compound	method	remark	ΔE$_f$ [eV atom⁻¹]
Hf$_{0.4}$Ta$_{0.33}$Al$_{0.19}$Si$_{0.08}$O$_{2.07}$ glass	ML-r2SCAN+rVV10	a learned potential made the glass	-3.3
Ta$_{0.53}$Zr$_{0.47}$O$_{2.265}$ glass	ML-r2SCAN+rVV10	a learned potential made the glass	-3.3
amorphous Ni oxide	ML-r2SCAN+rVV10	a learned potential made the glass	-1.4
amorphous Y69La31 oxynitride with 17% N	ML-r2SCAN+rVV10	a learned potential made the glass	-3.3
glassy B$_{14}$Co$_{82}$Si$_4$	ML-r²SCAN	a learned potential made the glass	0.0
Hf$_{12}$S$_6$Zr$_{82}$ glass	ML-r2SCAN+rVV10	a learned potential made the glass	-0.1
amorphous Ge12Nb6Te82	ML-r2SCAN+rVV10	a learned potential made the glass	0.0
Hf$_9$S$_{28}$Te$_{63}$ glass	ML-r2SCAN+rVV10	a learned potential made the glass	-0.2
amorphous La73B27 oxynitride with 6% N	ML-r2SCAN+rVV10	a learned potential made the glass	-3.4
amorphous C55Lu40B5 at 2.400 g/cm³	ML-r2SCAN+rVV10	a learned potential made the glass	-0.3
amorphous Sn53Ge29Co18 oxide	ML-r2SCAN+rVV10	a learned potential made the glass	-1.7
Hf$_{0.52}$B$_{0.48}$O$_x$N$_y$ glass (N/(N+O) = 0.43)	ML-r2SCAN+rVV10	a learned potential made the glass	-2.3
Ga$_{0.66}$Al$_{0.34}$O$_{1.5}$ glass	ML-r2SCAN+rVV10	a learned potential made the glass	-2.4
amorphous Al47Ta32Fe21 oxide	ML-r2SCAN+rVV10	a learned potential made the glass	-3.0
Ge$_{14}$Sb$_{10}$Se$_{76}$ glass	ML-r2SCAN+rVV10	a learned potential made the glass	-0.1
amorphous Ni75P16C9	ML-r²SCAN	a learned potential made the glass	-0.1
H$_{47}$Ni$_{53}$ glass (2.675 g/cm3)	ML-r2SCAN+rVV10	a learned potential made the glass	0.2
glassy Ta$_8$Ti$_{39}$Zr$_{53}$	ML-r²SCAN	a learned potential made the glass	0.2
Li$_{0.78}$Mg$_{0.14}$Hf$_{0.08}$O$_{0.69}$ glass	ML-r2SCAN+rVV10	a learned potential made the glass	-2.5
amorphous Hf59La26Si10Al5 oxynitride with 45% N	ML-r2SCAN+rVV10	a learned potential made the glass	-2.7
Ga$_{36}$Si$_{15}$Te$_{49}$ glass	ML-r2SCAN+rVV10	a learned potential made the glass	-0.2
Nb$_{0.41}$Al$_{0.38}$Ti$_{0.11}$Si$_{0.1}$O$_{2.015}$ glass	ML-r2SCAN+rVV10	a learned potential made the glass	-3.0
glassy B$_{10}$Ca$_{46}$Ti$_{44}$	ML-r²SCAN	a learned potential made the glass	0.2
amorphous Zr49Hf26La25 oxynitride with 7% N	ML-r2SCAN+rVV10	a learned potential made the glass	-3.6
Si$_{0.65}$Hf$_{0.19}$Al$_{0.16}$O$_x$N$_y$ glass (N/(N+O) = 0.33)	ML-r2SCAN+rVV10	a learned potential made the glass	-2.4
amorphous Ge31Sn4Se49Te16	ML-r2SCAN+rVV10	a learned potential made the glass	-0.1
Si$_{0.63}$B$_{0.37}$ glass	ML-r²SCAN	a learned potential made the glass	0.2
Ga$_{23}$Se$_{18}$Te$_{59}$ glass	ML-r2SCAN+rVV10	a learned potential made the glass	-0.2
glassy B$_{11}$Co$_{71}$Fe$_{10}$Ta$_8$	ML-r²SCAN	a learned potential made the glass	0.0
B$_{0.65}$Nb$_{0.28}$Hf$_{0.07}$O$_{1.815}$ glass	ML-r2SCAN+rVV10	a learned potential made the glass	-2.7
amorphous Hf92Mg8 oxide	ML-r2SCAN+rVV10	a learned potential made the glass	-3.7
glassy Al$_{70}$Si$_{12}$W$_{18}$	ML-r²SCAN	a learned potential made the glass	0.1